BaZn2IrO8 in Cmmm | ML-DFT (r2SCAN) | ρ × λ (best axis) 53.0 ×10⁻¹⁶ Ω m²
Sn$_2$NiIrLa in No. 129 | ML-DFT (r2SCAN) | ρ × λ (best axis) 15.5 ×10⁻¹⁶ Ω m²